Estimates, from a fitted model

Inset: Gd5CuSi3 (P63/mcm); ML-estimated hardness = 3.70 GPa.